crystal; space group; system; method; ionization potential [eV]
Li6Mn9O20; P-1; (100) surface; ML-r²SCAN; 4.76
AgAl(SeO4)2; R-3; (0001) facet; ML-r2SCAN+rVV10; 7.02
CsK2Fe6O10I; Cm; (010) surface; ML-r²SCAN; 4.70
RbScO2; Fd-3m; (111) facet; ML-r²SCAN; 2.36